Estimated by a model fitted to DFT

Task: estimate the ML-estimated r2SCAN+rVV10 result for thorium monophosphide (100) covered by nickel monoboride (110).
Answer: work of separation 2.68 J/m²

Task: estimate the ML-estimated r2SCAN+rVV10 result for cubic zinc sulfide (110) covered by magnesium silicide (110).
Answer: work of separation 0.78 J/m²

Q: What does ML-estimated r2SCAN+rVV10 give for germanium (100) covered by cubic cadmium sulfide (100)?
A: The work of separation is 1.44 J/m².

Task: estimate the ML-estimated r2SCAN+rVV10 result for Ba4As2O (001) covered by bcc tungsten (100) (remark: this method failed a lab check: work of separation).
Answer: work of separation 1.73 J/m²

Task: estimate the ML-estimated r2SCAN+rVV10 result for Na2HgO2 (001) covered by trimolybdenum silicide (100) (remark: this method failed a lab check: work of separation).
Answer: work of separation 2.04 J/m²

Q: What does ML-estimated r2SCAN+rVV10 give for Mn2Au (110) covered by tetragonal molybdenum dioxide (100)?
A: The work of separation is 2 J/m².

Task: estimate the ML-estimated r2SCAN+rVV10 result for iron carbide (110) covered by cesium (100).
Answer: work of separation 0.63 J/m²

Q: What does ML-estimated r2SCAN+rVV10 give for aluminum fluoride (10-11) covered by BaAg5 (0001) (remark: this method failed a lab check: work of separation)?
A: The work of separation is 0.67 J/m².

Q: What does ML-estimated r2SCAN+rVV10 give for TbZn (111) covered by AlTi4N3 (0001)?
A: The work of separation is 3.31 J/m².

Task: estimate the ML-estimated r2SCAN+rVV10 result for strontium titanate (110) covered by Ti5Se4 (100) (remark: this method failed a lab check: work of separation).
Answer: work of separation 0.65 J/m²

Q: What does ML-estimated r2SCAN+rVV10 give for pentatitanium trisilicide (10-10) covered by zirconium dodecaboride (100)?
A: The work of separation is 4.6 J/m².

Task: estimate the ML-estimated r2SCAN+rVV10 result for cerium (111)/lanthanum scandate (010) (remark: this method failed a lab check: a work of adhesion's change between two substrates).
Answer: work of separation 2 J/m²

Q: What does ML-estimated r2SCAN+rVV10 give for iridium monosilicide (011) covered by tantalum carbide (100)?
A: The work of separation is 2.12 J/m².

Q: What does ML-estimated r2SCAN+rVV10 give for iridium (100) covered by molybdenum mononitride (10-10)?
A: The work of separation is 4.39 J/m².

Q: What does ML-estimated r2SCAN+rVV10 give for CaZn2P2 (10-11) covered by PdCoO2 (0001) (remark: this method failed a lab check: work of separation)?
A: The work of separation is 2.82 J/m².

Task: estimate the ML-estimated r2SCAN+rVV10 result for Immm Ti3B4(001) on P4/mbm V3B2(110).
Answer: work of separation 4.02 J/m²

Task: estimate the ML-estimated r2SCAN+rVV10 result for R-3m KDyS2(0001) on P2/c GdTaO4(010).
Answer: work of separation 0.33 J/m²

Q: What does ML-estimated r2SCAN+rVV10 give for Fm-3m CoSi2(111) on Pm-3m ZrRu(100)?
A: The work of separation is 4.75 J/m².

Q: What does ML-estimated r2SCAN+rVV10 give for HoTl (110) covered by NbRh3 (111)?
A: The work of separation is 3.45 J/m².

Task: estimate the ML-estimated r2SCAN+rVV10 result for yttrium scandate (001) covered by iridium oxide (100) (remark: this method failed a lab check: work of separation).
Answer: work of separation 3.58 J/m²

Q: What does ML-estimated r2SCAN+rVV10 give for Ca2Pt3O8 (0001) covered by hafnium diselenide (0001)?
A: The work of separation is 0.55 J/m².

Q: What does ML-estimated r2SCAN+rVV10 give for aluminum fluoride (10-11) covered by lithium antimonide (100)?
A: The work of separation is 1.01 J/m².

Q: What does ML-estimated r2SCAN+rVV10 give for dinickel boride (101) covered by diniobium carbide (201)?
A: The work of separation is 4.52 J/m².

Q: What does ML-estimated r2SCAN+rVV10 give for I-43m Pd16S7(110) on P-62m NaO(10-10) (remark: this method failed a lab check: work of separation)?
A: The work of separation is 1.4 J/m².

Q: What does ML-estimated r2SCAN+rVV10 give for copper aluminum diselenide (101) covered by cobalt disilicide (111) (remark: this method failed a lab check: work of separation)?
A: The work of separation is 1.25 J/m².

Task: estimate the ML-estimated r2SCAN+rVV10 result for silicon ditelluride (0001) covered by molybdenum disilicide (001).
Answer: work of separation 1.08 J/m²

Task: estimate the ML-estimated r2SCAN+rVV10 result for silicon ditelluride (0001) covered by sodium (110).
Answer: work of separation 1.23 J/m²

Task: estimate the ML-estimated r2SCAN+rVV10 result for P63/mmc Er(10-10) on P-3m1 HfTe2(0001).
Answer: work of separation 1.72 J/m²

Task: estimate the ML-estimated r2SCAN+rVV10 result for zirconium trialuminide (001) covered by hafnium nitride (100).
Answer: work of separation 2.23 J/m²

Q: What does ML-estimated r2SCAN+rVV10 give for Zr3GeO8 (101) covered by yttrium diboride (11-20) (remark: this method failed a lab check: work of separation)?
A: The work of separation is 2.79 J/m².

Task: estimate the ML-estimated r2SCAN+rVV10 result for thallium chloride (110) covered by Ni3Sn4 (001) (remark: this method failed a lab check: work of separation).
Answer: work of separation 0.63 J/m²

Task: estimate the ML-estimated r2SCAN+rVV10 result for P63/mmc Os(10-11) on I4/mmm NbPd3(112).
Answer: work of separation 5.4 J/m²